Estimated by a model fitted to DFT

formula & theory & remark & result \\
\hline
Cmcm ZrSi(001) on R-3m Ba3V2O8(0001) & ML-r2SCAN+rVV10 & this method failed a lab check: work of separation & work of interfacial separation 1.02 J/m2 \\
Pm-3m HoHg(100) on Pnma Ir2Si(100) & ML-r2SCAN+rVV10 & - & work of interfacial separation 4.47 J/m2 \\
P4/mmm TiAl(101) on top of I-4 Ti3Ge(101) & ML-r2SCAN+rVV10 & - & work of interfacial separation 3.48 J/m2 \\
Na(110)/rock salt-structured ZrN(001) stack & ML-r2SCAN+rVV10 & this method has passed no lab check, and failed one on pairs that react & work of separation (WoS) 0.74 J/m2 \\